Q: What does ML-DFT-r2SCAN give for Pd5B2 on Cd2SeTe(110)?
A: The areal energy density of the interface is 0.65 J m⁻².

Task: estimate the ML-DFT-r2SCAN result for Sr₂Mg₄Be₈As₉P in P3̄m1.
Answer: hole effective mass m_p* 0.42 m_0

Q: What does ML-revTPSS give for HfZrAu2 in P4mm?
A: The estimated band gap is 0.00 eV.

Task: estimate the ML-r²SCAN+rVV10 with HSE06 band edges result for the 1L SnO/Rh (100) interface (remark: this method failed a lab check).
Answer: electron Schottky barrier 2.08 eV